Surrogate-model predictions for real and hypothetical materials (not first-principles results)

PrCN2 in P-1, (001) surface plane, from the bulk band edges by ML-HSE06 (remark: 4f levels left out) => electron affinity χ 1.78 eV
AgCdGaTe3 in Cc, for T = 300 K by ML-r2SCAN => CV/V 1.25 MJ/(m³ K)